Estimated by a model fitted to DFT

{"compound": "Ibam Ba2ZnAs2(010) on P21/m V2O5(001)", "method": "surrogate r2SCAN+rVV10", "interfacial work of separation [J m⁻²]": 1.47}
{"compound": "Pt(001) on Ni2B(101) (CuAl2 structure)", "method": "surrogate r2SCAN+rVV10", "remark": "this method has passed no lab check, and failed one on pairs that react", "interfacial work of separation [J m⁻²]": 4.34}
{"compound": "W(110) (Pm-3n)/Cu2O(110) (Pn-3m) interface", "method": "surrogate r2SCAN+rVV10", "remark": "this method failed a lab check: work of separation", "interfacial work of separation [J m⁻²]": 4.03}
{"compound": "Cu3Au(110) (Pm-3m)/WB2(0001) (P63/mmc) interface", "method": "surrogate r2SCAN+rVV10", "interfacial work of separation [J m⁻²]": 4.04}